* triclinic Ge6H2K2N2O4 (P-1, No. 2): ML-r2SCAN+rVV10 electron effective mass along the c axis 1.07 mₑ